Rough figures, taken from calculations and perturbed at random

1. o-HfO2 [Pca21], nearest-neighbor C_O–C_O pair: approximate HSE06 (remark: a level of C_O–C_O may be missing) binding energy for (C_O–C_O)^{2+} formed from C_O^{1+} + C_O^{1+} (isolated defects minus complex) 6.24 eV
2. alpha-quartz SiO2, nearest-neighbor P_Si–Hf_Si pair: approximate HSE06 (remark: Hf_Si–P_Si(-1) has rearranged away from the named sites; the host may rearrange around Hf_Si–P_Si(-1)) binding energy for (Hf_Si–P_Si)^{1-} formed from Hf_Si^{0} + P_Si^{1-} (isolated defects minus complex) 1.55 eV
3. m-ZrO2, nearest-neighbor Nb_Zr–Ca_Zr pair: approximate HSE06 (remark: the host may rearrange around Ca_Zr(0)) binding energy for neutral defects (isolated defects minus complex) 2.13 eV
4. Al2O3 [R-3c], Ge migration by the vacancy mechanism, corundum, on Al's site, paired with a vacancy of Al, charge -2: approximate HSE06 migration barrier in the (0 0 1) plane 2.93 eV
5. diamond-cubic Si [Fd-3m], Sb hopping between interstitial positions, q = +1: approximate HSE06 (remark: In r2SCAN a form with the displaced host atom further from the guest, or the host further rearranged, lies up to 0.3 eV below the lowest compact form) 3D migration barrier 1.38 eV
6. wurtzite GaN [P63mc], B_Ga center: approximate HSE06 (1+/0) defect level above the top of the valence band 0.12 eV